SrCaCu₂Bi₂ (R3̄m) was studied in ML-DFT (r2SCAN), where its abs. cross section per particle volume (small sphere in water, 700–1350 nm) equals 1.12 μm²/μm³.
Within ML-DFT (r2SCAN), Mg₂NiPd (C2/m) is found to have an abs. cross section per particle volume (small sphere in water, 700–1350 nm) of 5.25 μm²/μm³.
Within ML-DFT (r2SCAN), ScNiP (Cm) is found to have an abs. cross section per particle volume (small sphere in water, 700–1350 nm) of 4.12 μm²/μm³.
Within ML-DFT (r2SCAN), CrRh₆Sc (I4/mmm) is found to have an abs. cross section per particle volume (small sphere in water, 700–1350 nm) of 2.35 μm²/μm³.
Within ML-DFT (r2SCAN), Sr₂ZrAu₂ (C2/m) is found to have an abs. cross section per particle volume (small sphere in water, 700–1350 nm) of 6.78 μm²/μm³.
Within ML-DFT (r2SCAN), YInS (P3m1) is found to have an abs. cross section per particle volume (small sphere in water, 700–1350 nm) of 6.16 μm²/μm³.
Within ML-DFT (r2SCAN), Ba₁₈V₆Ru₉W₂ (P4/mmm) is found to have an abs. cross section per particle volume (small sphere in water, 700–1350 nm) of 6.23 μm²/μm³.
Y2Ag3Ir (Fmmm) was studied in ML-DFT (r2SCAN), where its abs. cross section per particle volume (small sphere in water, 700–1350 nm) equals 6.12 μm²/μm³.
Within ML-DFT (r2SCAN), Mn₂ZrIn (Fm3̄m) is found to have an abs. cross section per particle volume (small sphere in water, 700–1350 nm) of 6.14 μm²/μm³.
Within ML-DFT (r2SCAN), VMnNiIr (Pmmm) is found to have an abs. cross section per particle volume (small sphere in water, 700–1350 nm) of 3.21 μm²/μm³.
Within ML-DFT (r2SCAN), Cu₉Ni₈Bi₄Pd₂₇ (Pa3̄) is found to have an abs. cross section per particle volume (small sphere in water, 700–1350 nm) of 3.83 μm²/μm³.
Within ML-DFT (r2SCAN), Y₄MgRu₅ (P4/mmm) is found to have an abs. cross section per particle volume (small sphere in water, 700–1350 nm) of 7.55 μm²/μm³.
Within ML-DFT (r2SCAN), Hf2CoCu3 (P4mm) is found to have an abs. cross section per particle volume (small sphere in water, 700–1350 nm) of 4.78 μm²/μm³.
Within ML-DFT (r2SCAN), Pt₂AuZn₇ (P3m1) is found to have an abs. cross section per particle volume (small sphere in water, 700–1350 nm) of 1.79 μm²/μm³.
PbSb (P4/mmm) was studied in ML-r2SCAN+rVV10, where its abs. cross section per particle volume (small sphere in water, 700–1350 nm) equals 2.75 μm²/μm³.
Within ML-DFT (r2SCAN), Y₅PtCu₄ (P4/mmm) is found to have an abs. cross section per particle volume (small sphere in water, 700–1350 nm) of 6.78 μm²/μm³.
Within ML-DFT (r2SCAN), Y₆AgP₂S₃ (C2/m) is found to have an abs. cross section per particle volume (small sphere in water, 700–1350 nm) of 10.9 μm²/μm³.
Ca₅Zn₃C₄ (P4/mbm) was studied in ML-DFT (r2SCAN), where its abs. cross section per particle volume (small sphere in water, 700–1350 nm) equals 11.3 μm²/μm³.
Within ML-DFT (r2SCAN), Mg₂RhY₂ (P6₃/mmc) is found to have an abs. cross section per particle volume (small sphere in water, 700–1350 nm) of 5.41 μm²/μm³.
Within ML-r2SCAN+rVV10, CaCdSe₂F (P4/nmm) is found to have an abs. cross section per particle volume (small sphere in water, 700–1350 nm) of 11.6 μm²/μm³.
FeAlSn2 (P4/mmm) was studied in ML-DFT (r2SCAN), where its abs. cross section per particle volume (small sphere in water, 700–1350 nm) equals 3.36 μm²/μm³.
Within ML-DFT (r2SCAN), Ba2Ni3Ga2 (C2/m) is found to have an abs. cross section per particle volume (small sphere in water, 700–1350 nm) of 6.71 μm²/μm³.
Within ML-DFT (r2SCAN), HfZr₅Ti₂ (Immm) is found to have an abs. cross section per particle volume (small sphere in water, 700–1350 nm) of 3.97 μm²/μm³.
InSb2 (P-62m) was studied in ML-DFT (r2SCAN), where its abs. cross section per particle volume (small sphere in water, 700–1350 nm) equals 2.96 μm²/μm³.